Estimated by a model fitted to DFT

At the ML-predicted r2SCAN+rVV10 level, hexagonal MoP(0001) grown on cubic Al(110) shows an ideal work of separation of 4.4 J/m2.
According to ML-predicted r2SCAN+rVV10, HfO2(001) (Pbca) grown on tetragonal AgYTe2(001) has an ideal work of separation of 0.8 J/m2.